Values estimated by a neural network for real and hypothetical materials:

When K3CoO5 in P63mc is calculated with ML-r2SCAN+U, the shear modulus is 14.9 GPa.

We ran ML-DFT (r2SCAN) on amorphous 69SiO₂·31MgO (remark: a learned potential made the glass) and found that its estimated gap with tail states is 4.39 eV.

When tetragonal Ga₂Te₅(121) covered by trigonal Te(10-10) is calculated with ML-r2SCAN+rVV10 with HSE06 band edges, the valence offset (film less substrate) is 0.63 eV.

When intermetallic LaSc₅In₃ in P6₃/mcm, #193 is calculated with ML-DFT (r2SCAN), the plasma frequency is 2.10 eV.

When C₁₆H₂₀BrN in P2₁, #4 is calculated with ML-r2SCAN+rVV10, the bulk modulus is 10.4 GPa.

We ran ML-r2SCAN+rVV10 on ScBeGa in P63/mmc and found that its formation energy is -0.52 eV/atom.

We ran ML-DFT (r2SCAN) on the a-SiO₂/terbium oxide/a-HfO₂ heterostructure with an interlayer cation sheet density of 10.9×10¹⁴ cm⁻² (remark: a learned potential made the glass; this method failed a lab check; the HfO2 is largely crystalline) and found that its threshold shift is -0.410 V.

We ran ML-DFT (r2SCAN) on Sc4Pt5 in P4/m and found that its plasma frequency is 3.69 eV.